* Ti$_3$Pd/a-HfO$_2$ stack: ML-r2SCAN (remark: a learned potential made the glass; this method failed a lab check) eWF 3.60 eV
* Ga (010)–single-layer PdSe$_2$ interface: ML-r²SCAN+rVV10 with HSE06 band edges (remark: this method failed a lab check) n-type Schottky barrier height 0.93 eV
* V$_6$CoAg intermetallic [No. 200], (211) slab: ML-r2SCAN E$_{vac}$ − E$_F$ 4.06 eV
* Zn (0001)–single-layer HfS$_2$ interface: ML-r²SCAN+rVV10 with HSE06 band edges (remark: this method failed a lab check) n-type Schottky barrier height 0.27 eV
* AlGaNi2Au2 [F-43m], Ni and Ga on each other's sites, charge: 0: ML-r2SCAN formation energy of a close antisite pair 0.98 eV
* CuPd (110)/Ta$_2$C (01$\bar{1}$1) (anti-CdI2 type) stack: ML-r²SCAN+rVV10 (remark: this method failed a lab check) interfacial work of separation 3.81 J/m²
* ReYPSeF$_2$ [No. 12]: ML-r²SCAN+rVV10 heat of formation -2.34 eV atom⁻¹
* Al0.4375Ga0.5625As/ZnSe0.9375Te0.0625 on GaAs(001): ML-HSE06 with spin–orbit coupling (remark: this method failed a lab check) conduction band offset (ZnSe$_{0.9375}$Te$_{0.0625}$ relative to Al$_{0.4375}$Ga$_{0.5625}$As) -0.34 eV